Machine-learning estimates, not calculations

[ML-predicted r2SCAN+rVV10] Pm-3m SrHg(110) on Fm-3m Rh(100): work of separation = 3.04 J/m²
[ML-predicted r2SCAN+rVV10] SrMg(110) [Pm-3m]/InGaZnO4(11-20) [R3m] stack (remark: this method failed a lab check: work of separation): work of separation = 2.31 J/m²
[ML-predicted r2SCAN+rVV10] PtCoO2(0001) [R-3m]/Tm(10-11) [P63/mmc] stack: work of separation = 6.47 J/m²
[ML-predicted r2SCAN+rVV10] RuB2(100) [Pmmn]/YF3(010) [Pnma] stack (remark: this method failed a lab check: work of separation): work of separation = 0.49 J/m²
[ML-predicted r2SCAN+rVV10] SrPd2(100) [Fd-3m]/SiTe2(01-11) [P-3m1] stack: work of separation = 1.92 J/m²
[ML-predicted r2SCAN+rVV10] TiN(100) [Fm-3m]/Lu(0001) [P63/mmc] stack: work of separation = 2.57 J/m²
[ML-predicted r2SCAN+rVV10] Ag(111) [Fm-3m]/CaGeN2(110) [I-42d] stack (remark: this method failed a lab check: work of separation): work of separation = 0.94 J/m²
[ML-predicted r2SCAN+rVV10] VB2(10-11) [P6/mmm]/Ti3AlN(110) [Pm-3m] stack: work of separation = 4.52 J/m²
[ML-predicted r2SCAN+rVV10] NiMnSb(100) [F-43m]/BaSe(100) [Fm-3m] stack (remark: this method failed a lab check: work of separation): work of separation = 1.04 J/m²
[ML-predicted r2SCAN+rVV10] WN(10-10) [P-6m2]/HoMg(110) [Pm-3m] stack: work of separation = 3.05 J/m²
[ML-predicted r2SCAN+rVV10] Pm-3m TbMg(100) on Pm-3m YAg(111): work of separation = 2.2 J/m²
[ML-predicted r2SCAN+rVV10] BiInO3(010) [Pna21]/CaZrO3(010) [Pnma] stack: work of separation = 1.27 J/m²